Estimates from a network trained on simulations for known or invented materials (not simulated directly):

Calculations on monoclinic Ni3Sn4(001) grown on orthorhombic KNbO3(100) with ML-r2SCAN+rVV10 (remark: this method failed a lab check) yield a work of separation per unit area of 0.61 J m-2.
Calculations on Ga4Co7Pd3Pt18 in #123 with ML-r2SCAN meta-GGA yield a B0 of 226 GPa.
Calculations on Cr2Cu3Ga4 in #123 with ML-r2SCAN meta-GGA yield a shear elastic modulus of 52 GPa.
With ML-r2SCAN meta-GGA, we obtain for Mg6AgGa5 in #65 an electrical resistivity at 300 K of 8.4 micro-ohm cm.
Calculations on a-Si18Te60Se22 with ML-r2SCAN+D3 (remark: a learned potential made the glass) yield a ΔEf of -0.05 eV per atom.
With ML-r2SCAN meta-GGA, we obtain for CaMg on amorphous HfSiO4 (remark: a learned potential made the glass; this method failed a lab check) an eWF of 3.64 eV.
Calculations on the interface of GaSb0.0625As0.9375 with In0.125Al0.75Ga0.125As, (110) orientation, at the in-plane lattice constant of Ge with ML-HSE06 + SOC (remark: this method failed a lab check) yield a VBM of GaAs0.9375Sb0.0625 relative to In0.125Al0.75Ga0.125As of 0.48 eV.
Calculations on Mg4TeSe2S in #121 with ML-HSE06 hybrid DFT yield an ε∞ of 4.38.